- TlCrP2Se7 (C2/c): ML-DFT-r2SCAN electron m* (∥ c) 1.78 m0
- LiCo(BH4)4 (P-42m, No. 111): ML-r2SCAN+rVV10 electron m* (∥ c) 4.0 m0